Machine-learning estimates, not calculations

Crystal & Space group & System & Functional & Remark & Result \\
\hline
β-carborundum & - & As–Ca complex ($\mathrm{As_{C}}$–$\mathrm{Ca_{C}}$) & ML-predicted HSE06 hybrid DFT & - & binding energy E$_{b}$ (positive if bound) for $\mathrm{As_{C}}^{+1}$ + $\mathrm{Ca_{C}}^{-1}$ → ($\mathrm{As_{C}}$–$\mathrm{Ca_{C}}$)$^{0}$ 0.59 eV \\
zincblende indium monophosphide & - & As–La complex ($\mathrm{As_{In}}$–$\mathrm{La_{In}}$) & ML-predicted HSE06 hybrid DFT & - & binding energy E$_{b}$ (positive if bound) for $\mathrm{As_{In}}^{+1}$ + $\mathrm{La_{In}}^{0}$ → ($\mathrm{As_{In}}$–$\mathrm{La_{In}}$)$^{+1}$ 0.26 eV \\
2H-tungsten(IV) sulfide & No. 194 & Ca–Nb complex ($\mathrm{Ca_{W}}$–$\mathrm{Nb_{W}}$) & ML-predicted HSE06 hybrid DFT & shallow levels aren't counted & E$_{c}$ − ε(-2/-3) 0.23 eV \\
hafnium(IV) oxide & No. 29 & $\mathrm{N_{i}}$ diffusion, polar orthorhombic, q = -3 & ML-estimated HSE06 hybrid DFT & - & migration barrier 1.28 eV \\
baddeleyite (zirconium(IV) oxide) & - & Cu–H complex ($\mathrm{Cu_{i}}$–$\mathrm{H_{i}}$) & ML-estimated HSE06 hybrid DFT & - & binding energy E$_{b}$ (positive if bound) for $\mathrm{Cu_{i}}^{+1}$ + $\mathrm{H_{i}}^{+1}$ → ($\mathrm{Cu_{i}}$–$\mathrm{H_{i}}$)$^{+2}$ 0.07 eV \\
B1 magnesium monoxide & - & Ga–N complex ($\mathrm{Ga_{Mg}}$–$\mathrm{N_{i}}$) & ML-predicted HSE06 hybrid DFT & shallow levels aren't counted & ε(+4/+3) − E$_{v}$ 0.1 eV \\
alpha-quartz SiO2 & P3221 & Al on Si's site next to Ca on Si's site & estimated HSE06 hybrid DFT & shallow levels aren't counted & ε(-1/-2) − E$_{v}$ 3.52 eV \\
wurtzite gallium mononitride & No. 186 & Mn–Y complex ($\mathrm{Mn_{Ga}}$–$\mathrm{Y_{Ga}}$) & surrogate HSE06 hybrid DFT & - & binding energy E$_{b}$ (positive if bound) for $\mathrm{Mn_{Ga}}^{+2}$ + $\mathrm{Y_{Ga}}^{0}$ → ($\mathrm{Mn_{Ga}}$–$\mathrm{Y_{Ga}}$)$^{+2}$ 0.22 eV \\
wurtzite aluminium nitride & No. 186 & Y–C complex ($\mathrm{Y_{Al}}$–$\mathrm{C_{i}}$) & ML-HSE06 hybrid DFT & - & binding energy E$_{b}$ (positive if bound) for $\mathrm{Y_{Al}}^{0}$ + $\mathrm{C_{i}}^{+4}$ → ($\mathrm{Y_{Al}}$–$\mathrm{C_{i}}$)$^{+4}$ 0.47 eV \\
α-aluminum(III) oxide & No. 167 & Ga–Li complex ($\mathrm{Ga_{Al}}$–$\mathrm{Li_{Al}}$) & surrogate HSE06 hybrid DFT & shallow levels aren't counted & ε(-1/-2) − E$_{v}$ 1.5 eV \\
ZB gallium monoarsenide & - & B–La complex ($\mathrm{B_{Ga}}$–$\mathrm{La_{Ga}}$) & ML-estimated HSE06 hybrid DFT & - & binding energy E$_{b}$ (positive if bound) for p-type limit, E$_{F}$ = E$_{v}$ 0.28 eV \\
2H-MoS2 & P63/mmc & interstitial N next to interstitial Na & estimated HSE06 hybrid DFT & shallow levels aren't counted & E$_{c}$ − ε(+1/0) 1.09 eV \\
BN & F-43m & Cl on N's site next to interstitial Mn & ML-predicted HSE06 hybrid DFT & - & binding energy E$_{b}$ (positive if bound) for $\mathrm{Cl_{N}}^{+2}$ + $\mathrm{Mn_{i}}^{0}$ → ($\mathrm{Cl_{N}}$–$\mathrm{Mn_{i}}$)$^{+2}$ 0.32 eV \\
monoclinic gallium sesquioxide & - & Na–Zr complex ($\mathrm{Na_{Ga}}$–$\mathrm{Zr_{Ga}}$) & estimated HSE06 hybrid DFT & shallow levels aren't counted & ε(+1/0) − E$_{v}$ 0.76 eV \\
carbon & No. 227 & F–S complex ($\mathrm{F_{C}}$–$\mathrm{S_{C}}$) & estimated HSE06 hybrid DFT & - & binding energy E$_{b}$ (positive if bound) for $\mathrm{F_{C}}^{+1}$ + $\mathrm{S_{C}}^{+2}$ → ($\mathrm{F_{C}}$–$\mathrm{S_{C}}$)$^{+3}$ 0.56 eV \\
CuAu-type In$_{0.5}$Ga$_{0.5}$As & - & Cl–Hf complex ($\mathrm{Cl_{As}}$–$\mathrm{Hf_{In}}$), ordered alloy phase & ML-HSE06 hybrid DFT & - & binding energy E$_{b}$ (positive if bound) for $\mathrm{Cl_{As}}^{+2}$ + $\mathrm{Hf_{In}}^{+1}$ → ($\mathrm{Cl_{As}}$–$\mathrm{Hf_{In}}$)$^{+3}$ -0.59 eV \\
HfZrO4 & Pc & K on Zr's site next to Sc on Hf's site, an ordered alloy & ML-HSE06 hybrid DFT & - & binding energy E$_{b}$ (positive if bound) for Fermi level at the host's own trapped hole's level 0.44 eV \\
β-trisilicon tetranitride & No. 176 & Fe–La complex ($\mathrm{Fe_{Si}}$–$\mathrm{La_{Si}}$) & surrogate HSE06 hybrid DFT & shallow levels aren't counted & ε(0/-1) − E$_{v}$ 1.24 eV \\
B4 zinc monoxide & - & Li–C complex ($\mathrm{Li_{Zn}}$–$\mathrm{C_{i}}$) & ML-estimated HSE06 hybrid DFT & shallow levels aren't counted & ε(+1/0) − E$_{v}$ 1.84 eV \\
rhombohedral lanthanum aluminium oxide & - & Ba–H complex ($\mathrm{Ba_{La}}$–$\mathrm{H_{i}}$) & surrogate HSE06 hybrid DFT & shallow levels aren't counted & ε(+1/0) − E$_{v}$ 0.23 eV \\
wurtzite beryllium monoxide & - & In–N complex ($\mathrm{In_{Be}}$–$\mathrm{N_{i}}$) & estimated HSE06 hybrid DFT & shallow levels aren't counted & E$_{c}$ − ε(+3/+2) 9.11 eV \\
CaF2 & Fm-3m & Ge migration by the vacancy mechanism, fluorite-type, on Ca's site, paired with a vacancy of Ca, charge 0 & ML-estimated HSE06 hybrid DFT & - & migration barrier 1.99 eV \\
cubic diindium trioxide & - & Li–Cr complex ($\mathrm{Li_{In}}$–$\mathrm{Cr_{i}}$) & estimated HSE06 hybrid DFT & shallow levels aren't counted & ε(+1/0) − E$_{v}$ 2.24 eV \\
indium gallium zinc oxide & No. 10 & As–Ta complex ($\mathrm{As_{O}}$–$\mathrm{Ta_{Ga}}$), ordered alloy phase & ML-HSE06 hybrid DFT & - & binding energy E$_{b}$ (positive if bound) for neutral pair from neutral constituents 1.82 eV \\
ceria (ceric oxide) & No. 225 & vacancy–Fe complex ($\mathrm{V_{O}}$–$\mathrm{Fe_{i}}$) & ML-estimated HSE06 hybrid DFT & shallow levels aren't counted & ε(+6/+5) − E$_{v}$ 0.59 eV \\
gallium monophosphide & No. 216 & vacancy-assisted diffusion of substitutional Si on Ga sites, zinc-blende, q = -2 & ML-HSE06 hybrid DFT & - & migration barrier 2.66 eV \\
zincblende zinc monosulfide & No. 216 & Ti–vacancy complex ($\mathrm{Ti_{Zn}}$–$\mathrm{V_{Zn}}$) & surrogate HSE06 hybrid DFT & - & binding energy E$_{b}$ (positive if bound) for $\mathrm{Ti_{Zn}}^{+1}$ + $\mathrm{V_{Zn}}^{-2}$ → ($\mathrm{Ti_{Zn}}$–$\mathrm{V_{Zn}}$)$^{-1}$ 1.08 eV \\